Approximate values from a learned model for real and hypothetical materials.

With ML-r2SCAN with hybrid band edges, we obtain for La2Pb2O7 on GaN (remark: a learned potential made the glass; this method failed a lab check) an electron tunneling barrier of 0.39 eV.
With ML-r2SCAN+rVV10, we obtain for cubic AlGa7Sb8 [F-43m, No. 216] a me* of 0.062 m₀.
Calculations on the cubic Mg3HgSe4 (110) surface [P-43m, No. 215] with an ML model of the study of adsorption in HSE06 (starting from r2SCAN+rVV10's structures) yield an Ead of O using HSE06 of 1.30 eV.
Calculations on KNbO3/La0.5Bi0.5Al0.25Sc0.75O3 on SrSnO3(001) with an ML model of a dielectric-dependent hybrid + spin-orbit coupling (remark: this method failed a lab check) yield a conduction band discontinuity ΔEc (positive if higher in the second layer) of 1.52 eV.
With ML-r²SCAN, we obtain for glassy Ga0.7Sc0.3O0.814N0.458 (remark: a learned potential made the glass) an estimated bandgap with tail states of 2.58 eV.
Calculations on rhombohedral SrGdCuSe2S [R3m, No. 160] (T = 300 K) with ML-r²SCAN yield an isotopically pure κph of 2.37 W/m-K.
With ML-r2SCAN+rVV10, we obtain for In (110) [I4/mmm] grown on SrO2 (001) [I4/mmm] (remark: this method failed a lab check) an ideal work of separation (W_sep) of 1.63 J m⁻².
With ML-r²SCAN, we obtain for the monoclinic AgCd2InSe4 (010) surface [Cm, No. 8] a H2O adsorption energy using the regularized-restored SCAN (r²SCAN) functional of -0.78 eV.
With ML-r2SCAN+rVV10 with HSE06 band edges, we obtain for a ZrGeO4 (001) [I41/a]/SnSe2 (0001) [P-3m1] junction a valence band discontinuity ΔEv (positive if higher in the film) of -2.27 eV.
Calculations on glassy Mg0.53Si0.47O1.3N0.113 with an ML model of a learned potential yield a density (d) of 2.71 g cm⁻³.
Calculations on interstitial gallium (Ga_{i}) in monoclinic Ga2Si5O13 [C2/c, No. 15] (Δμ at the growth limit of lowest defect ΔHf) with ML-r2SCAN with HSE06 band edges (remark: further charges may be stable) yield a formation energy (EF = Eg/2) of 2.63 eV.
Calculations on AlPtC [Pnma] with ML-r²SCAN yield a bulk resistivity at room temperature of 25.6 μΩ-cm.
With ML-r2SCAN+rVV10, we obtain for Cs2CuP [Cmcm] a me* of 0.41 m₀.
With ML-r2SCAN with HSE06's shift, we obtain for amorphous Hf75Nb21Ni4 oxynitride with 50% N (remark: a learned potential made the glass; this method failed a lab check) an estimated optical band gap (Tauc) of 2.97 eV.
With ML-r2SCAN+rVV10, we obtain for monoclinic Ca6MnSnSb2 [P2/m, No. 10] an estimated bandgap energy of 0.43 eV.
Calculations on Mo3B2 (100) [P4/mbm] grown on B6O (01-12) [R-3m] with ML-r2SCAN+rVV10 (remark: this method failed a lab check) yield an ideal work of separation (W_sep) of 4.02 J m⁻².